ML-r2SCAN+rVV10 predicts that Ta(110) on CaO(110) (rock salt structure) (remark: this method failed a lab check) has a work of separation of 2.1 J/m².

ML-r2SCAN+rVV10 predicts that a film of bismuth(0001) on Si-terminated W5Si3-type pentatungsten trisilicide (110) (remark: this method failed a lab check) has a work of separation of 0.8 J/m².

ML-r2SCAN+rVV10 gives a film of cobalt(0001) on WC-terminated ζ-Fe2N-type ditungsten carbide (110) (remark: this method failed a lab check) a work of separation of 4.3 J/m².

ML-r2SCAN+rVV10 gives a film of bismuth(0001) on wurtzite-type beryllium oxide (10−10) (remark: this method failed a lab check) a work of separation of 0.3 J/m².

ML-r2SCAN+rVV10 gives a film of ruthenium(0001) on V-terminated 211 MAX-type vanadium aluminum carbide (0001) (remark: this method failed a lab check) a work of separation of 6.1 J/m².

ML-r2SCAN+rVV10 predicts that a film of cerium(001) on Hf-terminated orthorhombic perovskite-type strontium hafnate (101) (remark: this method failed a lab check) has a work of separation of 1.8 J/m².

ML-r2SCAN+rVV10 predicts that a film of nickel(111) on Al-terminated 211 MAX-type Ta2AlC(0001) (remark: this method failed a lab check) has a work of separation of 4.5 J/m².

ML-r2SCAN+rVV10 predicts that a film of barium(110) on rock salt-type potassium chloride (001) (remark: this method failed a lab check) has a work of separation of 0.2 J/m².

ML-r2SCAN+rVV10 predicts that a film of chromium(110) on Ta-terminated aluminium diboride-type tantalum diboride (0001) (remark: this method failed a lab check) has a work of separation of 5.0 J/m².

ML-r2SCAN+rVV10 predicts that a film of tungsten(110) on B-type pentoxide-type tantalum pentoxide (110) (remark: this method failed a lab check) has a work of separation of 1.7 J/m².

ML-r2SCAN+rVV10 gives a film of AgMg(110) on silica(101) (α-cristobalite type) (remark: this method failed a lab check) a work of separation of 0.2 J/m².

ML-r2SCAN+rVV10 gives a film of cobalt(0001) on MoN-terminated δ-MoN-type molybdenum mononitride (11−20) (remark: this method failed a lab check) a work of separation of 3.6 J/m².